Compound & Symmetry & Theory & Result \\
\hline
Gd2TiO5 & P21/c & ML-r2SCAN & distance to the next conduction band of its spin 0.01 eV \\
mercury(II) iodide & C2/m & ML-r2SCAN+rVV10 shifted to the HSE06 gap & estimated onset above band gap 0.227 eV \\
Eu2Lu4PNO9 & P1 & ML-r2SCAN & largest thickness coupling k2 2.63 % \\
BaTbAgTe2Se & Cmcm & ML-r2SCAN+rVV10 & hole density of states mass 0.58 m_e \\
Sc$_4$CGa$_2$N & P-3m1 & ML-r2SCAN & absorption of a small sphere in water (400 to 700 nm) 21.3 μm²/μm³ \\
NCu$_2$Au & Pmmn & ML-r2SCAN & states at Fermi level 0.179 per eV per atom \\
Ti$_4$Ge$_2$Te$_2$WO$_{18}$ & P-31c & ML-r2SCAN+U & hole mass (in the ab plane) 3.2 m_e \\
La$_2$ZnSi$_5$Sn$_3$Mo$_4$ & P4/mmm & ML-r2SCAN & permittivity at 633 nm (ε1) 9.4 \\